Properties predicted by machine learning for real and hypothetical materials.

When chalcopyrite MgGeSb2 is calculated with ML-r2SCAN (remark: without LO-TO splitting), the maximum zone-center phonon frequency (no LO-TO splitting) is 263 cm-1.
When Li3MgNbO5 (space group P2_1) is calculated with ML-r2SCAN (remark: without LO-TO splitting), the maximum zone-center phonon frequency (no LO-TO splitting) is 777 cm-1.
When beta-LiFePO4 is calculated with ML-r2SCAN+U (remark: without LO-TO splitting), the maximum zone-center phonon frequency (no LO-TO splitting) is 1101 cm-1.
We ran ML-r2SCAN on YBi2InO6 (space group P2_1/c) (remark: without LO-TO splitting) and found that its maximum zone-center phonon frequency (no LO-TO splitting) is 588 cm-1.